# Surrogate-model predictions for known or invented materials

With ML-r²SCAN, we obtain for the (0001) surface of Ho2Fe3Ga (R-3m) a surface energy γ of 1.60 J/m^2.